Surrogate-model predictions (not first-principles results).

Formula	Method	Remark	Tensile modulus [GPa]
amorphous La82W18 oxynitride with 11% N	ML-r2SCAN+rVV10	a learned potential made the glass	74
amorphous 39.9Al₂O₃-36.2TiO₂-18.8ZrO₂-5.1Ta₂O₅ (mol%)	ML-r2SCAN+rVV10	a learned potential made the glass	142
amorphous 62.6Y₂O₃-37.4ZrO₂ (mol%)	ML-r2SCAN+rVV10	a learned potential made the glass	119
amorphous Ge53In7Se26Te14	ML-r2SCAN+rVV10	a learned potential made the glass	40.4
amorphous Si₆₂B₃₈ (mass density 2.346 g cm⁻³)	ML-r2SCAN+rVV10	a learned potential made the glass	143
amorphous Mo₆₉Si₂₀P₁₁	ML-r2SCAN	a learned potential made the glass; the modulus is about 15% above a fully relaxed glass's	202
amorphous Sn31Zn28Si23Zr18 oxide	ML-r2SCAN+rVV10	a learned potential made the glass	105
amorphous Pb₆₆Zr₂₀Co₁₄	ML-r2SCAN	a learned potential made the glass; the modulus is about 15% above a fully relaxed glass's	40.2
amorphous Fe₆₁B₃₁C₈	ML-r2SCAN	a learned potential made the glass; the modulus is about 15% above a fully relaxed glass's	220
amorphous 63.4ZrO₂-27.3SiO₂-4.9Al₂O₃-4.4In₂O₃ (mol%)	ML-r2SCAN+rVV10	a learned potential made the glass	115
amorphous 50.6SnO₂-37.1HfO₂-12.4Ta₂O₅ (mol%)	ML-r2SCAN+rVV10	a learned potential made the glass	126
amorphous 73SiO₂-20MgO-7GeO₂ (mol%)	ML-r2SCAN+rVV10	a learned potential made the glass	71
amorphous 51TeO₂-49ZrO₂ (mol%)	ML-r2SCAN+rVV10	a learned potential made the glass	66
amorphous Ge₂₆As₉P₅₂Se₁₃	ML-r2SCAN+rVV10	a learned potential made the glass	41.5
amorphous 40.2In₂O₃-40.9MgO-11.4Ga₂O₃-7.6ZnO (mol%)	ML-r2SCAN+rVV10	a learned potential made the glass	113
amorphous Si51Mg34P15 oxide	ML-r2SCAN+rVV10	a learned potential made the glass	75
amorphous Ba₆₆H₃₄ (mass density 1.964 g cm⁻³)	ML-r2SCAN+rVV10	a learned potential made the glass	22.4
amorphous 57.7B₂O₃-22.5Al₂O₃-19.8BaO (mol%)	ML-r2SCAN+rVV10	a learned potential made the glass	47.7
amorphous 35.8In₂O₃-26.8Al₂O₃-37.4SnO₂ (mol%)	ML-r2SCAN+rVV10	a learned potential made the glass	124
amorphous Ga71Hf29 oxide	ML-r2SCAN+rVV10	a learned potential made the glass	122
amorphous Fe₇₉Mg₁₁P₆Ta₄	ML-r2SCAN	a learned potential made the glass; the modulus is about 15% above a fully relaxed glass's	125
amorphous 55.3Al₂O₃-38.8B₂O₃-5.8SiO₂ (mol%)	ML-r2SCAN+rVV10	a learned potential made the glass	101
amorphous Al55Hf37Si8 oxide	ML-r2SCAN+rVV10	a learned potential made the glass	146
amorphous 80.7ZnO-7.7In₂O₃-8.8SiO₂-2.8Al₂O₃ (mol%)	ML-r2SCAN+rVV10	a learned potential made the glass	94